Q: What does ML-r2SCAN meta-GGA give for La<sub>5</sub>O<sub>12</sub>Sc<sub>3</sub> (I2<sub>1</sub>2<sub>1</sub>2<sub>1</sub>, #24)?
A: The maximum piezoelectric energy-harvesting figure of merit (FOM) is 0.2 GPa.

Task: estimate the ML-r2SCAN meta-GGA result for FeGeSe (Cmc2<sub>1</sub>, #36).
Answer: maximum piezoelectric energy-harvesting figure of merit (FOM) 1.4 GPa

Q: What does ML-r2SCAN meta-GGA give for Bi<sub>2</sub>NiPdZr<sub>2</sub> (I-42d, #122)?
A: The maximum piezoelectric energy-harvesting figure of merit (FOM) is 0.5 GPa.

Q: What does ML-r2SCAN meta-GGA give for BaBr<sub>4</sub>O<sub>12</sub>Pd (Pm, #6)?
A: The maximum piezoelectric energy-harvesting figure of merit (FOM) is 1.1 GPa.